Estimates, from a fitted model

# ML-estimated energy gap [eV]; ML-estimated high-frequency dielectric constant; ML-estimated formation enthalpy [eV atom⁻¹]; ML-estimated volume per atom V₀ [Å³]; ML-estimated Debye temperature [K]
Bi₀.₇Sb₁.₃Se₂.₇₃S₀.₂₇ (Pnma, orthorhombic) | 0.98, 15.9, -0.26, 27, 170
lithium hafnium cadmium sulfide Li₂HfCdS₄ | 2.92, 4.80, -1.41, 21, 250
magnesium titanium copper oxide MgTi₂CuO₆ | 2.35, 4.56, -2.80, 10.3, 590
lithium europium dysprosium selenide LiEuDySe₃ | 1.90, 6.0, -2.05, 25, 230
Ga₁.₂Sb₀.₈Se₀.₁₅ | 0.67, 14.9, -0.26, 27, 250
ZnS0.9Se0.1 | 3.36, 5.2, -1.04, 20, 330
Rb2Eu3Zr2Se2S6 | 1.53, 5.7, -2.03, 27, 230
Eu₂H₃Cl | 1.92, 5.6, -1.25, 16.4, 280
PbTe₀.₄₅Se₀.₃₄₆₅Ti₀.₀₀₃₅S₀.₂ | 0.33, 23.9, -0.43, 30, 170
Zn0.94Sb0.06O | 3.26, 3.77, -1.76, 12.2, 410
Na2SrSi2O6 | 6.15, 2.47, -2.98, 13.6, 470
As4BeCdSi2 | 1.85, 10.1, -0.19, 21, 350
YbAs0.7V0.3O4 | 3.90, 3.52, -2.76, 12.5, 430
Si₀.₉₅Ge₀.₀₅O₂ (C2/m, monoclinic) | 8.03, 2.38, -3.07, 12.8, 610
Cu₁.₉₂O₀.₉N₀.₁₆₅₆As₀.₀₁₄₄ (Pn3̄m, cubic) | 2.41, 6.4, -0.44, 13.1, 200
sodium osmium indium oxide NaOs₂InO₆ | 0.05, 9.7, -1.41, 11.5, 410
Ge₀.₇₉TePb₀.₂₁ | 0.52, 32.8, -0.25, 29, 180
In0.1Sn0.9Te | 0.26, 37.8, -0.30, 32, 190
Cu1.82Li0.18SnS3 | 1.00, 8.7, -0.49, 20, 280
Ir₂BrClO₂ | 1.58, 6.3, -0.62, 17.8, 180
ErF₁.₅I₁.₅ (R3̄, rhombohedral) | 4.30, 3.77, -2.95, 26, 170
Co₂Ge₀.₈Si₀.₂O₄ | 3.37, 3.80, -1.73, 10.7, 510
barium cerium silver selenide BaCeAgSe₃ (Pnma, orthorhombic) | 1.90, 6.2, -1.79, 28, 200
Sr2Si2MnS6O | 3.62, 4.32, -1.72, 23, 300